CaMoSeTiO6 in P21 | ML-HSE06, on the structure from r2SCAN+U | high-frequency dielectric constant: 5.30
Ga2MgO4 in Fd-3m | ML-r2SCAN meta-GGA | high-frequency dielectric constant: 3.44
Ca10V2Co3Te3O26 in P-1 | ML-HSE06 hybrid DFT | high-frequency dielectric constant: 4.11
Ca5SrO6 in C2/m | ML-r2SCANh | high-frequency dielectric constant: 3.38
Rh2NiO4 in Pccn | ML-r2SCAN meta-GGA | high-frequency dielectric constant: 8.9
InY2Te3Se in P1 | ML-HSE06 hybrid DFT | high-frequency dielectric constant: 8.6
Th(SeO3)2 in P-3 | ML-r2SCAN meta-GGA | high-frequency dielectric constant: 3.56
CdTl2SiS4 in I-42m | ML-r2SCAN+U and PBEsol+U | high-frequency dielectric constant: 7.29
BeZn5PbS4O3 in P4/mmm | ML-r2SCAN meta-GGA | electronic part of the relative permittivity at the r²SCAN level: 5.88
Sr2Ca3Bi3B6Cl3O17 in I4mm | ML-HSE06, on the structure from r2SCAN+U | high-frequency dielectric constant: 3.38
SrSiN2 in R-3m | ML-r2SCAN meta-GGA | high-frequency dielectric constant: 5.14
RbLaS2 in R-3m | ML-HSE06 hybrid DFT | high-frequency dielectric constant: 4.21
Sr2SnO3 in P21/c | ML-HSE06 hybrid DFT | high-frequency dielectric constant: 4.12
SbB2Se4F in C2/c | ML-r2SCAN meta-GGA | high-frequency dielectric constant: 7.47
Ge8H10PdN4O6S2 in P-1 | ML-r2SCAN+rVV10 and HSE06 | high-frequency dielectric constant: 3.82
Zn2MgBaF8 in P-1 | ML-HSE06 hybrid DFT | high-frequency dielectric constant: 2.13
Rb6CaPa2Ge3Te12 in C2/m | ML-r2SCAN meta-GGA | electronic part of the relative permittivity at the r²SCAN level: 7.47
K2Ba2OTe2 in I4/mmm | ML-r2SCAN meta-GGA | electronic part of the relative permittivity at the r²SCAN level: 4.28
Mg3Cs2Se4 in P3m1 | ML-r2SCAN meta-GGA | electronic part of the relative permittivity at the r²SCAN level: 4.08
Fe4Co3PrO12 in P1 | ML-r2SCAN+U and HSE06 | high-frequency dielectric constant: 6.26
GeRu2O6 in P2/c | ML-r2SCAN meta-GGA | high-frequency dielectric constant: 11.3
GaBa2O3F in P4/nmm | ML-HSE06 hybrid DFT | high-frequency dielectric constant: 3.46
SrMoO4 in Cmmm | ML-r2SCAN+U and HSE06 | high-frequency dielectric constant: 3.76
Mg3CaGeN4 in I4_1/a | ML-HSE06 hybrid DFT | high-frequency dielectric constant: 4.73
AlNaTe2 in P-4m2 | ML-HSE06 hybrid DFT | high-frequency dielectric constant: 5.51
Al2Sr2Ba3S8 in Cm | ML-r2SCAN and r2SCAN+rVV10 | high-frequency dielectric constant: 4.48
SrRuTaO6 in P312 | ML-r2SCANh | high-frequency dielectric constant: 4.56
CdAlSbSe in Pmn21 | ML-r2SCAN meta-GGA | electronic part of the relative permittivity at the r²SCAN level: 8.1
NiCO3 in P1 | ML-r2SCAN+U and HSE06 | high-frequency dielectric constant: 3.17
In2CuAgTe4 in I-42m | ML-HSE06 hybrid DFT | high-frequency dielectric constant: 9.6
Ca7GeN6 in Ibam | ML-r2SCAN meta-GGA | electronic part of the relative permittivity at the r²SCAN level: 5.40
Na8MnNiC3N3 in Cmcm | ML-HSE06 hybrid DFT | high-frequency dielectric constant: 4.73